Li2CdTiO4 in P4122 / ML-r²SCAN / estimated band gap with spin-orbit coupling: 3.21 eV
KLiPbO3 in #6 / ML-r²SCAN / estimated band gap with spin-orbit coupling: 1.71 eV